Estimated by a model fitted to DFT

BN (F-43m), Cl on N's site next to Se on N's site by ML-predicted HSE06 (remark: shallow levels aren't counted) → transition level above valence band (+1/-1) 5.62 eV
SiO2 (P3221), C migration by the interstitial mechanism, α-quartz, charge -2 by estimated HSE06 → migration barrier 2.08 eV
C-type Y$_2$O$_3$, $\mathrm{Cu_{i}}$–$\mathrm{H_{i}}$ pair by estimated HSE06 (remark: shallow levels aren't counted) → transition level above valence band (0/-2) 5.18 eV
monoclinic HfO$_2$, $\mathrm{Re_{Hf}}$–$\mathrm{F_{i}}$ pair by ML-predicted HSE06 (remark: shallow levels aren't counted) → transition level above valence band (+2/+1) 2.08 eV
argutite (GeO$_2$), $\mathrm{In_{Ge}}$–$\mathrm{Mg_{Ge}}$ pair by estimated HSE06 → binding energy (positive if they attract) (In_Ge(-1) + Mg_Ge(-1) → In_Ge–Mg_Ge(-2)) -0.12 eV
Ge, $\mathrm{Bi_{Ge}}$–$\mathrm{Re_{Ge}}$ pair by ML-predicted HSE06 (remark: shallow levels aren't counted) → transition level above valence band (+1/0) 0.58 eV
SiC (F$\bar{4}$3m), vacancy-assisted diffusion of substitutional Mg on C sites, 3C, triply negative by ML-estimated r2SCAN → migration barrier 4.28 eV
Si, $\mathrm{Mn_{i}}$–$\mathrm{Na_{i}}$ pair by ML-estimated HSE06 (remark: shallow levels aren't counted) → transition level above valence band (+1/0) 1.06 eV